formula & space group & theory & interband ε2 (0.5 eV) \\
\hline
tetragonal CrScCaGe$_{6}$ & P4/mmm, #123 & ML-r2SCAN & 71 \\
tetragonal Mg$_{4}$PtIr$_{3}$La$_{2}$ & P$\bar{4}$m2, #115 & ML-r2SCAN & 49 \\
monoclinic Tl$_{2}$Co & C2, #5 & ML-r2SCAN+rVV10 & 63 \\
orthorhombic Nb$_{2}$Ge$_{2}$Ni & Cmc2$_{1}$, #36 & ML-r2SCAN & 72 \\
La4SbAs2Se & F-43m & ML-r2SCAN & 2.1 \\
orthorhombic RuInTi$_{3}$Y$_{2}$O$_{8}$ & Pbam, #55 & ML-r2SCAN+rVV10 & 6 \\
rhombohedral ZnPt$_{3}$ & R$\bar{3}$m, #166 & ML-r2SCAN & 83 \\
orthorhombic Ru$_{2}$TaSc & Fddd, #70 & ML-r2SCAN+rVV10 & 33 \\
TiPt6In & P4/mmm & ML-r2SCAN & 21 \\
V5Nb3 & P-6 & ML-r2SCAN & 118 \\
CaPtCu3 & I4mm & ML-r2SCAN & 51 \\
trigonal ordered CuSe$_{0.5}$S$_{1.5}$ & P3m1, #156 & ML-r2SCAN & 42 \\
orthorhombic AlHf$_{3}$Zn$_{4}$ & Pmm2, #25 & ML-r2SCAN & 51 \\
rhombohedral Au$_{3}$Nb$_{4}$Zr$_{8}$C$_{6}$ & R$\bar{3}$, #148 & ML-r2SCAN & 68 \\
cubic Ni$_{11}$Ir$_{2}$ & I$\bar{4}$3m, #217 & ML-r2SCAN & 133 \\
trigonal Ag$_{5}$In$_{28}$Ca$_{15}$Te$_{4}$ & P31m, #157 & ML-r2SCAN & 42 \\